Surrogate-model predictions

Si, +3 state of interstitial Sb atoms, diamond-cubic / ML-HSE06 / energy barrier for diffusion (excluding formation): 1.54 eV
Al2O3 (C2/m), O-site Te with an adjacent O vacancy with charge 0, θ-phase / ML-estimated r2SCAN / migration barrier: 4.35 eV